| Crystal | Symmetry | Case | Functional | Remark | Result |
|---|---|---|---|---|---|
| MnHfBr₆ | R3̄ | at 300 K | ML-r2SCAN+U | - | lattice contribution to thermal conductivity in the isotopically pure limit 0.9 W/(m K) |
| Sr3YCrO6 | R-3c | Sr and Cr on each other's sites, charge: 0 | ML-DFT-r2SCAN | - | antisite pair formation energy (nearby sites) 3.8 eV |
| In₀.₃₁₂₅Ga₀.₆₈₇₅As₀.₂₅Sb₀.₇₅/In₀.₈₁₂₅Ga₀.₁₈₇₅As₀.₂₅P₀.₇₅ grown on In₀.₁₇₅Ga₀.₈₂₅As(001) | - | - | ML-HSE06+SOC | this method failed a lab check | valence band offset (In₀.₃₁₂₅Ga₀.₆₈₇₅As₀.₂₅Sb₀.₇₅ relative to In₀.₈₁₂₅Ga₀.₁₈₇₅As₀.₂₅P₀.₇₅) 1.2 eV |
| W₁₂MnSn₃ | Pmmm | - | ML-DFT-r2SCAN | - | ΔEf 0.2 eV per atom |
| Fd-3m Si(111) on Pmc21 AlGaN2(010) [wurtzite (10-10)] | - | - | ML-r2SCAN+rVV10 with HSE06 band edges | - | valence band offset (Si relative to AlGaN₂) 2.3 eV |
| ScVO₄(101) (I4₁/amd)/BiVO₄(110) (C2/c) interface | - | - | ML-r2SCAN+rVV10 | this method failed a lab check | work of separation 1.1 J/m^2 |
| PbTiO₃/KₓNa₁₋ₓSbO₃ (x = 0.5) grown on SrSn₀.₅Ti₀.₅O₃(001) | - | - | an ML model of a dielectric-dependent hybrid+SOC | this method failed a lab check | valence band offset (PbTiO₃ relative to K₀.₅Na₀.₅SbO₃) 1.6 eV |
| Co₂₆W₂₉Fe₃₂Ta₁₃ metallic glass | - | - | ML-DFT-r2SCAN | a learned potential made the glass; the modulus is about 15% above a fully relaxed glass's | E-modulus 176 GPa |
| amorphous 39.5Al₂O₃-28.6Ta₂O₅-31.9SiO₂ (mol%) | - | - | an ML model of a learned potential | - | mass density 4.5 g cm⁻³ |
| YF₃(010) with a NiAl(110) overlayer | - | - | ML-r2SCAN+rVV10 | this method failed a lab check | work of separation 0.3 J/m^2 |
| Ca₂MnTaO₆ | P2₁/m | - | ML-DFT-HSE06 | - | ion-clamped dielectric constant 4.5 |
| KCl(100) (Fm3̄m)/BN(100) (F4̄3m) stack, coincidence cell 2 | - | - | ML-r2SCAN+rVV10 with HSE06 band edges | - | valence band offset (KCl relative to BN) -2.4 eV |
| Sn₁₃O₂₄ | P4₂/m | - | ML-DFT-HSE06 | - | estimated band-gap energy 0.8 eV |
| amorphous As78La12Al10 oxynitride with 22% N | - | - | ML-DFT-r2SCAN | a learned potential made the glass | estimated Eg (with band tails) 2.7 eV |
| La₁₂Y₂Sc₂Po₉S₅ | R3̄m | - | ML-DFT (LDA) | - | estimated band-gap energy 0.0 eV |
| K3Ir2H9 | Amm2 | - | ML-DFT-HSE06 | - | estimated band-gap energy 3.0 eV |